# ML estimates for known or invented materials

Q: What does ML-r²SCAN give for Nb6WCo5 [Immm]?
A: The bulk elastic modulus is 201 GPa.

Task: estimate the ML-r²SCAN result for RuRh3Be16Al4 [P3m1].
Answer: bulk elastic modulus 170 GPa

Q: What does ML-r²SCAN give for SmAgTe2 [Pnma]?
A: The high-frequency dielectric constant ε∞ (r2SCAN) is 9.7.

Q: What does an ML model of the study of adsorption in HSE06+D4 (starting from r2SCAN's structures) give for the (001) surface plane of Be6Al9Co10Ru2 [C2/m, #12]?
A: The adsorption energy ΔE_H calculated with HSE06+D4 is -0.87 eV.